Learned estimates of DFT results for known or invented materials (not simulated directly)

Formula	Functional	Remark	Formation energy [eV atom⁻¹]
amorphous In27Si18Te55	ML-r²SCAN+rVV10	a learned potential made the glass	-0.14